Surrogate-model predictions

- K(110) on SnO2-ended BaSnO3(001) (cubic perovskite structure): estimated r²SCAN+rVV10 (remark: this method failed a lab check: a work of adhesion's change between two substrates) ideal work of separation 1.71 J m⁻²
- P6₃/mmc AuSn(101̄1)/Pm3̄m YMg(110) stack: estimated r²SCAN+rVV10 ideal work of separation 2.37 J m⁻²
- I4₁/amd MoB(001)/Pnma SrIn₂O₄(001) stack: estimated r²SCAN+rVV10 (remark: this method failed a lab check: work of separation) ideal work of separation 1.57 J m⁻²
- Pm3̄m ScPd₃(100)/Ibam V₆Si₅(010) stack: estimated r²SCAN+rVV10 ideal work of separation 3.87 J m⁻²
- I4/mcm Zr₂Ni(110)/Pm3̄m Fe₄N(111) stack: estimated r²SCAN+rVV10 ideal work of separation 4.69 J m⁻²
- P6₃mc CdSe(101̄0)/I4̄2d CaGeN₂(100) stack: estimated r²SCAN+rVV10 ideal work of separation 1.13 J m⁻²
- Fm-3m Al(111) on F-43m InAs(110): estimated r²SCAN+rVV10 (remark: this method failed a lab check: work of separation) ideal work of separation 0.87 J m⁻²
- C54-type TiSi₂(010)/Pb(001) interface: estimated r²SCAN+rVV10 (remark: this method has passed no lab check, and failed one on pairs that react) ideal work of separation 1.22 J m⁻²
- R3̄c Ga₂O₃(011̄2)/Pna2₁ ZnSiN₂(010) stack: estimated r²SCAN+rVV10 ideal work of separation 3.4 J m⁻²
- R3̄m As(0001)/I4/mmm VNi₃(101) stack: estimated r²SCAN+rVV10 ideal work of separation 3.06 J m⁻²
- P4̄m2 CdZnTe₂(100) [zincblende (110)]/I4̄ BPO₄(100) stack: estimated r²SCAN+rVV10 ideal work of separation 0.44 J m⁻²
- P3₁12 V₆C₅(0001)/Cmcm Ca₃VN₃(010) stack: estimated r²SCAN+rVV10 (remark: this method failed a lab check: work of separation) ideal work of separation 2.18 J m⁻²
- Pm3̄m ScAl₃(111)/Pnma SrZnO₂(100) stack: estimated r²SCAN+rVV10 (remark: this method failed a lab check: work of separation) ideal work of separation 1.41 J m⁻²
- Pmmn TaNi₃(001)/P6₃mc AlN(101̄0) stack: estimated r²SCAN+rVV10 (remark: this method failed a lab check: work of separation) ideal work of separation 2.67 J m⁻²
- I4/m Nb5Se4(110) on P4/mmm MnGa(001): estimated r²SCAN+rVV10 ideal work of separation 2.01 J m⁻²
- I4/mmm Ba₄As₂O(001)/Pca2₁ HfO₂(100) stack: estimated r²SCAN+rVV10 ideal work of separation 1.06 J m⁻²
- F4̄3m InP(110)/F4̄3m CuCl(110) stack: estimated r²SCAN+rVV10 ideal work of separation 0.6 J m⁻²
- Ir(111) on Ga-ended Ti2GaC(0001) (211 MAX structure): estimated r²SCAN+rVV10 (remark: this method has passed no lab check, and failed one on pairs that react) ideal work of separation 4.38 J m⁻²
- C2/m CoGe(100)/P6₃/mmc K₃Sb(101̄0) stack: estimated r²SCAN+rVV10 (remark: this method failed a lab check: work of separation) ideal work of separation 0.91 J m⁻²
- Pnma Cr₃C₂(001)/Pm3̄m ScAl₃(100) stack: estimated r²SCAN+rVV10 ideal work of separation 3.69 J m⁻²
- NbO(110)/CuPd(110) interface: estimated r²SCAN+rVV10 (remark: this method has passed no lab check, and failed one on pairs that react) ideal work of separation 3.09 J m⁻²
- Pm3̄n Cr₃Si(110)/I4/mcm Nb₅Ge₃(110) stack: estimated r²SCAN+rVV10 ideal work of separation 5.28 J m⁻²
- P6₃/mmc Ru(101̄1)/Fm3̄m MgS(100) stack: estimated r²SCAN+rVV10 (remark: this method failed a lab check: work of separation) ideal work of separation 1.75 J m⁻²
- P4₂/mnm SnO₂(100)/P4₂/mnm MnF₂(110) stack: estimated r²SCAN+rVV10 ideal work of separation 1.18 J m⁻²